Surrogate-model predictions

{"compound": "R3̄c AlF₃(101̄4) with a Fm3̄m Ca(110) overlayer", "method": "surrogate r2SCAN+rVV10", "remark": "this method failed a lab check: work of separation", "work per unit area to separate the interface into two free surfaces [J/m²]": 0.95}
{"compound": "P6/mmm MgB₂(0001) with a P6/mmm SrPd₅(101̄0) overlayer", "method": "surrogate r2SCAN+rVV10", "work per unit area to separate the interface into two free surfaces [J/m²]": 3.77}